Surrogate-model predictions

[ML-predicted HSE06] polar orthorhombic HfO2, P on O's site next to Sr on Hf's site: energy released by the reaction P_O(+1) + Sr_Hf(-2) → P_O–Sr_Hf(-1) = 0.89 eV
[ML-predicted HSE06] Cu2O [Pn-3m], Mo_Cu-Ti_Cu pair (remark: shallow levels aren't counted): transition level above valence band (+2/+1) = 0.97 eV
[estimated HSE06] hexagonal La2O3, Ta at a site normally held by La as a nearest neighbour of Re at a site normally held by La: pair binding energy for a Fermi level at the conduction band's bottom = 0.34 eV
[ML-estimated HSE06] zinc-blende InP, one Se atom in place of a host P atom next to the Sb-on-In substitution (remark: shallow levels aren't counted): thermodynamic charge transition level (+3/+2) from the valence band = 0.23 eV
[ML-HSE06] silicon, Br on the Si sublattice and substitutional Li on the Si site side by side (remark: shallow levels aren't counted): transition level for +2/+1 relative to the VBM = 0.47 eV
[ML-estimated HSE06] HfZrO4 [Pc], one Ti atom in place of a host Hf atom directly beside the W_Hf substitutional defect, an ordered alloy: binding energy (positive if they attract) (Ti_Hf(-1) + W_Hf(-1) → Ti_Hf–W_Hf(-2)) = -0.01 eV
[ML-estimated r2SCAN] rutile SnO2, Co atom at an interstitial site, q = +1: migration energy = 0.51 eV
[estimated HSE06] Al2O3, -4 state of Ni_Al with a neighbouring V_Al, θ-phase: kinetic barrier to long-range diffusion = 2.36 eV
[estimated r2SCAN] YOF [R-3m], interstitial Mn, q = +1, rhombohedral: migration barrier = 1.95 eV
[surrogate HSE06] wurtzite GaN, N monovacancy adjacent to Mg substituting for Ga: Fermi-level-dependent binding energy at mid-gap = 0.95 eV
[ML-predicted HSE06] h-BN [P63/mmc], complex of substitutional Si on the B sublattice and Y in place of one B atom (remark: shallow levels aren't counted): transition level above valence band (0/-1) = 3.79 eV
[surrogate HSE06] bixbyite In2O3, first-neighbour pair formed by an empty O lattice site and As occupying one In site (remark: shallow levels aren't counted): location of ε(+4/+2) above the valence band edge = 1.35 eV
[surrogate HSE06] ZB GaAs, Si replacing an As atom paired with a Cu interstitial: binding energy when E_F lies at the valence band's top = 0.55 eV
[ML-predicted HSE06] anatase TiO2 [I41/amd], first-neighbour pair formed by one N atom in an interstitial position and the Lu_Ti substitutional defect: binding energy (positive if they attract) (Lu_Ti(-1) + N_i(0) → Lu_Ti–N_i(-1)) = 0.2 eV
[ML-predicted HSE06] zinc-blende GaP, As(P) diffusing via V(P) with charge +1: activation energy for migration = 2.84 eV
[estimated HSE06] C [Fd-3m], migration of interstitial As, diamond-cubic, charge +1: hopping barrier for long-range diffusion = 4.45 eV
[ML-estimated HSE06] rhombohedral LaAlO3 [R-3c], nearest-neighbour pair of Fe on the La sublattice and Mn occupying one Al site (remark: shallow levels aren't counted): -3/-4 level, VBM-referenced = 5.25 eV
[ML-HSE06] α-SnO [P4/nmm], Fe substituting for Sn in the first coordination shell of a single As atom replacing O (remark: shallow levels aren't counted): distance of the +1/0 level below the conduction band = 0.5 eV
[estimated HSE06] zircon, ZrSiO4, interstitial C next to interstitial O: binding energy (positive if they attract) (C_i(+1) + O_i(-2) → C_i–O_i(-1)) = 1.99 eV
[ML-estimated HSE06] 2H-WSe2 [P63/mmc], Sb_W-Se_W complex: defect-pair binding energy for Sb_W(-1) + Se_W(0) + h⁺ → Sb_W–Se_W(0) = 0.15 eV
[ML-HSE06] ZnTe [F-43m], Pd migration by the interstitial mechanism, zinc-blende, charge +2: migration energy = 0.71 eV
[ML-predicted HSE06] α-quartz SiO2, Sc substituting for Si immediately neighbouring substitutional B on the Si site (remark: shallow levels aren't counted): ε(-1/-2) above the valence band maximum = 3.65 eV
[surrogate HSE06] InGaZnO4 [P2/m], nearest-neighbour pair of the Ca-on-In substitution and Ga occupying one O site, an ordered alloy (remark: shallow levels aren't counted): +2/0 level relative to the VBM = 2.33 eV
[estimated HSE06] bulk 2H-MoS2, Na in place of one Mo atom paired with P replacing a S atom: binding energy (positive if they attract) (Na_Mo(-2) + P_S(-1) → Na_Mo–P_S(-3)) = -0.41 eV